# Predictions of a model fitted to DFT for materials that may not exist (not calculations)

When Rb2NaInP2 (Ibam) is calculated with ML-r2SCAN+rVV10 and r2SCAN, the α_e is 0.85.